ML estimates for known or invented materials.

Crystal  Space group  Functional  Young's modulus [GPa]
Co2ZrPt  Fm-3m  ML-DFT (r2SCAN)  186
monoclinic NaTl2LaSeS2  P21/m, no. 11  ML-r²SCAN+rVV10  39.6